Surrogate-model predictions

- 4H-SiC in P63mc, Ge on C's site next to S on C's site: ML-predicted DFT-HSE06 complex binding energy (energy released on pairing) for Ge_{C}× + S_{C}× ⇌ (Ge_{C}–S_{C})× -0.09 eV
- β-Ga2O3 in C2/m, F on O's site next to interstitial Cu: surrogate DFT-HSE06 complex binding energy (energy released on pairing) for Fermi energy at the conduction band edge 0.92 eV
- monoclinic HfO2 in P21/c, Sr on Hf's site next to interstitial Fe: ML-DFT-HSE06 complex binding energy (energy released on pairing) for Sr_{Hf}′′ + Fe_{i}••• ⇌ (Sr_{Hf}–Fe_{i})• 1.96 eV
- alpha-quartz silica, P on the O site adjacent to Hf on the Si site: ML-estimated DFT-HSE06 complex binding energy (energy released on pairing) for Hf_{Si}× + P_{O}•• ⇌ (Hf_{Si}–P_{O})•• 1.68 eV
- alpha-alumina in No. 167, interstitial Cu atom adjacent to P on the Al site: estimated DFT-HSE06 complex binding energy (energy released on pairing) for Fermi energy at mid-gap -0.34 eV
- anatase TiO2 in I41/amd, Li on Ti's site next to N on O's site: ML-DFT-HSE06 complex binding energy (energy released on pairing) for Li_{Ti}′ + N_{O}••••• ⇌ (Li_{Ti}–N_{O})•••• 3.45 eV
- diamond cubic silicon in No. 227, interstitial vanadium atom adjacent to C on a lattice site: surrogate DFT-HSE06 complex binding energy (energy released on pairing) for C_{Si}× + vanadium_{i}× ⇌ (C_{Si}–vanadium_{i})× 0.26 eV
- hexagonal gallium nitride, interstitial Be atom adjacent to Ge on the Ga site: ML-DFT-HSE06 complex binding energy (energy released on pairing) for Ge_{Ga}• + Be_{i}•• ⇌ (Ge_{Ga}–Be_{i})••• -1.04 eV
- wurtzite AlN in P63mc, Fe on Al's site next to Nb on Al's site: surrogate DFT-HSE06 complex binding energy (energy released on pairing) for Fe_{Al}′ + Nb_{Al}× ⇌ (Fe_{Al}–Nb_{Al})′ 0.53 eV
- h-boron nitride in No. 194, O on the N site adjacent to Mo on the B site: ML-DFT-HSE06 complex binding energy (energy released on pairing) for Mo_{B}′ + O_{N}′ ⇌ (Mo_{B}–O_{N})′′ 3.14 eV
- zinc-blende ZnS in F-43m, Al on Zn's site next to Ba on Zn's site: ML-predicted DFT-HSE06 complex binding energy (energy released on pairing) for Al_{Zn}• + Ba_{Zn}× ⇌ (Al_{Zn}–Ba_{Zn})• 0.15 eV
- 2H-WSe2 in P63/mmc, Sc on W's site next to Si on Se's site: ML-predicted DFT-HSE06 complex binding energy (energy released on pairing) for neutral defects 0.92 eV
- diamond-cubic germanium, interstitial K atom adjacent to Zn on a lattice site: estimated DFT-HSE06 complex binding energy (energy released on pairing) for neutral defects 1.46 eV
- hafnon (hafnium silicate), interstitial Mn atom adjacent to Al on the Si site: ML-estimated DFT-HSE06 complex binding energy (energy released on pairing) for Fermi energy at mid-gap 0.74 eV
- zinc-blende GaAs in F-43m, K on Ga's site next to Mo on Ga's site: ML-estimated DFT-HSE06 complex binding energy (energy released on pairing) for neutral defects 1.22 eV
- α-quartz germanium dioxide, interstitial C atom adjacent to In on the Ge site: ML-predicted DFT-HSE06 complex binding energy (energy released on pairing) for In_{Ge}′ + C_{i}•• ⇌ (In_{Ge}–C_{i})• 2.24 eV